ML-r²SCAN gives CoSb2O6 (cobalt(II) antimonate) (P42/mnm) a c-axis hole mass m_h,c of 19.4 m₀.
ML-r²SCAN predicts that Sr2PuHfO6 (C2/m) has a c-axis hole mass m_h,c of 5.6 m₀.